In<sub>0.4375</sub>Al<sub>0.125</sub>Ga<sub>0.4375</sub>As/Al<sub>0.9375</sub>Ga<sub>0.0625</sub>As<sub>0.6875</sub>Sb<sub>0.3125</sub>, pseudomorphic on Ge(110) | ML-HSE06 with spin–orbit coupling (remark: this method failed a lab check) | CBM of the second layer relative to the first layer 0.1 eV
Al<sub>0.625</sub>Ga<sub>0.375</sub>P/Al<sub>0.5625</sub>Ga<sub>0.4375</sub>As<sub>0.9375</sub>P<sub>0.0625</sub>, pseudomorphic on GaAs<sub>0.1875</sub>P<sub>0.8125</sub>(110) | ML-HSE06 with spin–orbit coupling (remark: this method failed a lab check) | CBM of the second layer relative to the first layer 0.0 eV
Zn<sub>0.625</sub>Mg<sub>0.375</sub>Se<sub>0.6875</sub>Te<sub>0.3125</sub>/Si<sub>0.5</sub>Ge<sub>0.5</sub>, pseudomorphic on Ge(110) | ML-HSE06 with spin–orbit coupling (remark: this method failed a lab check) | CBM of the second layer relative to the first layer -0.3 eV
Al0.25Ga0.75P/In0.3125Al0.6875As on GaP0.875Sb0.125(001) | ML-HSE06 with spin–orbit coupling (remark: this method failed a lab check) | CBM of the second layer relative to the first layer -0.1 eV